About these data: all values are estimated by a machine-learned model of the named method and are neither calculated nor measured. Some random noise has been added.

The ML-estimated HSE06 number for the defect-pair binding energy of the nearest-neighbour pair of the B interstitial and Y at a site normally held by Ge in Ge (remark: all defects neutral) is 3.4 eV.
Turning to substitutional Bi sitting between the Al (fcc) film and the SiGe(110) surface (remark: an idealized interface), the ML-estimated r2SCAN segregation energy amounts to -1.12 eV.
For a pair of adjacent defects in litharge-type SnO comprising an extra Sc atom between lattice sites and N occupying one O site, ML-estimated HSE06 gives the binding energy (separated minus paired, all defects neutral) as 1.0 eV.
What does ML-estimated HSE06 give for the pair binding energy (energy of the isolated neutral defects minus that of the neutral pair) of In on the Si sublattice in the first coordination shell of Ge on the Si sublattice in Si? about 0.2 eV.
For Se on a host lattice site and Li substituting for Ge on neighbouring sites in germanium, we find the ML-estimated HSE06 binding energy (separated minus paired, all defects neutral) to be 2.8 eV.
Within ML-estimated r2SCAN, the relaxed adhesion energy (work per area to split the interface, minimized over which surface keeps the impurity) for Ga(010) deposited over an amount of P equivalent to 1.25 ML on AlF3(10-10) (rhombohedral trifluoride structure) (remark: not checked against measurements) comes to 0.02 J/m².
The entry for Ca occupying one Si site with Ag substituting for Si as its nearest neighbour in SiGe (F-43m) (remark: all defects neutral) records the ML-estimated HSE06 pair binding energy as 0.5 eV.
